These calculated values have been blurred a little, so none is exact

wurtzite GaN, single Zn atom replacing Ga as a nearest neighbour of the V_Ga defect by approximate HSE06 (remark: Zn_Ga–v_Ga(+1) can rearrange into a lower defect; the host may rearrange around Zn_Ga–v_Ga(+1); Zn_Ga–v_Ga(0) can rearrange into a lower defect; the host may rearrange around Zn_Ga–v_Ga(0); Zn_Ga–v_Ga can rearrange into a lower defect) → +1/0 thermodynamic level (from VBM) 1.36 eV
α-Al2O3 (R-3c), first-neighbour pair formed by the Cu interstitial and one N atom in place of a host O atom by approximate HSE06 → +2/+1 level relative to the VBM 1.49 eV
HfO2 (Pca21), 1NN complex of the Ti-on-Hf substitution with an interstitial O atom by approximate HSE06 (remark: Ti_Hf–O_i(-6) may not be converged) → transition level for -4/-6 relative to the VBM 5.95 eV
4H-SiC (P63mc), vanadium (V, which isn't a vacancy) on Si's site next to a vacancy of C by approximate HSE06 → (1+/0) defect level above the top of the valence band 1.76 eV
beta-Si3N4 (P63/m), P on the Si site beside Ge replacing a Si atom by approximate HSE06 → +1/-1 level, VBM-referenced 4.53 eV